Output of a DFT surrogate for known or invented materials

ML-DFT-r2SCAN gives the Ba-Au-Sn compound Ba3Au4Sn4 (Immm) an unscreened Drude plasma frequency ħω_p of 3.42 eV. ML-r2SCAN+rVV10 predicts that Cs2Yb2SbP (P4mm) has an unscreened Drude plasma frequency ħω_p of 0.93 eV. ML-DFT-r2SCAN predicts that Hf2Zr2N3 (C2/m) has an unscreened Drude plasma frequency ħω_p of 4.06 eV. ML-DFT-r2SCAN gives the Cu-Au-Ga compound Cu4Au5Ga (P4/mmm) an unscreened Drude plasma frequency ħω_p of 7.79 eV. ML-DFT-r2SCAN predicts that the Au-Mg compound Au3Mg (I4/mmm) has an unscreened Drude plasma frequency ħω_p of 7.34 eV. ML-DFT-r2SCAN predicts that La6Ga9Fe3Pt4Au8 (P-4m2) has an unscreened Drude plasma frequency ħω_p of 2.80 eV. ML-DFT-r2SCAN gives the Mn-Pd-Ag-In compound MnPd2AgIn2 (I4/mmm) an unscreened Drude plasma frequency ħω_p of 6.43 eV. ML-DFT-r2SCAN predicts that the La-Ru-In compound La4RuIn (F-43m) has an unscreened Drude plasma frequency ħω_p of 1.44 eV.